{"formula": "amorphous Zr74Al26 oxynitride with 46% N", "xc": "ML-r²SCAN+rVV10", "remark": "a learned potential made the glass", "Young's modulus [GPa]": 153}
{"formula": "Sc₃InSe₄", "sg": "No. 166", "case": "(011̄2) surface plane", "xc": "ML-r²SCAN+rVV10", "ionization potential [eV]": 4.3}
{"formula": "amorphous As52Al39Ti9 oxide", "xc": "ML-r²SCAN", "remark": "a learned potential made the glass", "predicted gap with tail states [eV]": 3.2}
{"formula": "MnGe₃As₈F₄₈", "sg": "No. 12", "xc": "ML-r²SCAN+rVV10", "shear modulus [GPa]": 8}
{"formula": "EuPtCu4", "sg": "F-43m", "xc": "ML-r²SCAN", "plasma frequency [eV]": 3.7}
{"formula": "ZrGe2 on c-BN(001)", "xc": "ML-r²SCAN with HSE06 band edges", "remark": "this method failed a lab check", "electron barrier [eV]": 3.3}
{"formula": "Hf₃Al in contact with HfO₂, with 7 interfacial O atoms per nm²", "xc": "ML-r²SCAN", "remark": "a learned potential made the glass; this method failed a lab check", "effective work function [eV]": 3.5}
{"formula": "Sc8Ru", "sg": "R-3", "case": "(0001) surface", "xc": "ML-r²SCAN+rVV10", "surface energy [J/m2]": 1.3}
{"formula": "K₂NiSb₂", "sg": "No. 63", "xc": "ML-r²SCAN+rVV10", "bulk modulus [GPa]": 23}
{"formula": "SiB₂Au₂Se₄S₂", "sg": "No. 52", "case": "neutral vacant sulfur site, sulfur chemical potential at its upper limit", "xc": "ML-r²SCAN+rVV10", "formation energy [eV]": 2.2}
{"formula": "NaPF₆", "sg": "No. 148", "xc": "ML-r²SCAN", "hole mass [m_e]": 21}
{"formula": "Hg₃CdTe₄", "sg": "No. 215", "case": "lithium in an interstitial position", "xc": "an ML model of the study of a defect (r²SCAN+rVV10, against HSE06's band edges)", "remark": "further charges may be stable", "defect's formation energy in mid-gap, under the growth that favours it [eV]": 0.0}